Task: estimate the ML-r2SCAN+rVV10 with HSE06 band edges result for a BaBiO$_{3}$(111) [C2/m]/SiC(110) [F$\bar{4}$3m] heterostructure.
Answer: VBM of BaBiO$_{3}$ relative to SiC 0.54 eV

Task: estimate the ML-r2SCAN+rVV10 with HSE06 band edges result for a KI(100) [Fm$\bar{3}$m]/PdP$_{2}$O$_{6}$(010) [Pmna] heterostructure, fit 2.
Answer: VBM of KI relative to PdP$_{2}$O$_{6}$ 2.17 eV

Task: estimate the ML-r2SCAN+rVV10 with HSE06 band edges result for Cmcm Ca3VN3(010) on F-43m SiC(110).
Answer: VBM of Ca$_{3}$VN$_{3}$ relative to SiC 0.60 eV

Task: estimate the ML-r2SCAN+rVV10 with HSE06 band edges result for a CoF$_{2}$(110) [P4$_{2}$/mnm]/PtAs$_{2}$(110) [Pa$\bar{3}$] heterostructure, fit 2.
Answer: VBM of CoF$_{2}$ relative to PtAs$_{2}$ -1.84 eV

Q: What does ML-r2SCAN+rVV10 with HSE06 band edges give for a RuAs$_{2}$(101) [Pnnm]/GaSe(0001) [P$\bar{6}$m2] heterostructure?
A: The VBM of RuAs$_{2}$ relative to GaSe is 0.73 eV.

Q: What does ML-r2SCAN+rVV10 with HSE06 band edges give for Cmcm Gd3NbO7(010) on Fm-3m AgBr(100) (remark: 4f levels left out)?
A: The VBM of Gd$_{3}$NbO$_{7}$ relative to AgBr is -0.54 eV.

Q: What does ML-r2SCAN+rVV10 with HSE06 band edges give for a RuTe$_{2}$(100) [Pa$\bar{3}$]/Tl$_{2}$O(0001) [R$\bar{3}$m] heterostructure?
A: The VBM of RuTe$_{2}$ relative to Tl$_{2}$O is -0.18 eV.

Q: What does ML-r2SCAN+rVV10 with HSE06 band edges give for an AgBr(100) [Fm$\bar{3}$m]/BaSrTi$_{2}$O$_{6}$(110) [I4mm] [perovskite (100)] heterostructure, fit 2?
A: The VBM of AgBr relative to BaSrTi$_{2}$O$_{6}$ is 1.84 eV.

Q: What does ML-r2SCAN+rVV10 with HSE06 band edges give for a SiO$_{2}$(001) [P4$_{1}$2$_{1}$2]/LaCuOS(001) [P4/nmm] heterostructure?
A: The VBM of SiO$_{2}$ relative to LaCuOS is -3.63 eV.

Q: What does ML-r2SCAN+rVV10 with HSE06 band edges give for a CdSe(11$\bar{2}$0) [P6$_{3}$mc]/HfO$_{2}$(110) [Fm$\bar{3}$m] heterostructure?
A: The VBM of CdSe relative to HfO$_{2}$ is 1.80 eV.

Q: What does ML-r2SCAN+rVV10 with HSE06 band edges give for P63mc PbI2(0001) [4H polytype] on Cmcm InPO4(010)?
A: The VBM of PbI$_{2}$ relative to InPO$_{4}$ is 3.07 eV.

Task: estimate the ML-r2SCAN+rVV10 with HSE06 band edges result for a Sc$_{2}$Se$_{3}$(001) [Fddd]/KI(110) [Fm$\bar{3}$m] heterostructure.
Answer: VBM of Sc$_{2}$Se$_{3}$ relative to KI 1.41 eV

Q: What does ML-r2SCAN+rVV10 with HSE06 band edges give for a Li$_{2}$Te(110) [Fm$\bar{3}$m]/Sb$_{2}$Te$_{2}$Se(0001) [R$\bar{3}$m] heterostructure?
A: The VBM of Li$_{2}$Te relative to Sb$_{2}$Te$_{2}$Se is -0.48 eV.

Q: What does ML-r2SCAN+rVV10 with HSE06 band edges give for Fd-3m ZnAl2O4(110) on R-3m NaTlO2(10-14)?
A: The VBM of ZnAl$_{2}$O$_{4}$ relative to NaTlO$_{2}$ is -0.45 eV.

Q: What does ML-r2SCAN+rVV10 with HSE06 band edges give for a CsICl$_{2}$(10$\bar{1}$1) [R$\bar{3}$m]/LiZnN(110) [F$\bar{4}$3m] heterostructure?
A: The VBM of CsICl$_{2}$ relative to LiZnN is -1.68 eV.

Q: What does ML-r2SCAN+rVV10 with HSE06 band edges give for a SiO$_{2}$(001) [I$\bar{4}$2d]/Ca$_{3}$BiN(100) [Pm$\bar{3}$m] heterostructure?
A: The VBM of SiO$_{2}$ relative to Ca$_{3}$BiN is -5.70 eV.

Task: estimate the ML-r2SCAN+rVV10 with HSE06 band edges result for a CaSnO$_{3}$(001) [Pnma]/K$_{2}$PdCl$_{6}$(111) [Fm$\bar{3}$m] heterostructure.
Answer: VBM of CaSnO$_{3}$ relative to K$_{2}$PdCl$_{6}$ 0.31 eV

Task: estimate the ML-r2SCAN+rVV10 with HSE06 band edges result for a Ca$_{2}$SiO$_{4}$(100) [Pnma]/HfO$_{2}$(100) [Pca2$_{1}$] heterostructure.
Answer: VBM of Ca$_{2}$SiO$_{4}$ relative to HfO$_{2}$ 0.76 eV

Q: What does ML-r2SCAN+rVV10 with HSE06 band edges give for I-43d Bi4Ge3O12(100) on Fd-3m ZnIn2O4(100), fit 4?
A: The VBM of Bi$_{4}$Ge$_{3}$O$_{12}$ relative to ZnIn$_{2}$O$_{4}$ is 0.42 eV.

Task: estimate the ML-r2SCAN+rVV10 with HSE06 band edges result for a B$_{6}$O(01$\bar{1}$2) [R$\bar{3}$m]/SrS$_{2}$(112) [I4/mcm] heterostructure.
Answer: VBM of B$_{6}$O relative to SrS$_{2}$ -0.45 eV

Task: estimate the ML-r2SCAN+rVV10 with HSE06 band edges result for a LaAsTe(100) [Pnma]/CaHBr(001) [P4/nmm] heterostructure.
Answer: VBM of LaAsTe relative to CaHBr 4.32 eV

Task: estimate the ML-r2SCAN+rVV10 with HSE06 band edges result for a CsICl$_{2}$(10$\bar{1}$1) [R$\bar{3}$m]/CaSnO$_{3}$(010) [Pnma] heterostructure.
Answer: VBM of CsICl$_{2}$ relative to CaSnO$_{3}$ 0.85 eV

Q: What does ML-r2SCAN+rVV10 with HSE06 band edges give for a MgI$_{2}$(0001) [P$\bar{3}$m1]/TiCoSb(110) [F$\bar{4}$3m] heterostructure?
A: The VBM of MgI$_{2}$ relative to TiCoSb is -2.67 eV.

Task: estimate the ML-r2SCAN+rVV10 with HSE06 band edges result for F-43m AlP(110) on R-3m NaInS2(10-14).
Answer: VBM of AlP relative to NaInS$_{2}$ 1.21 eV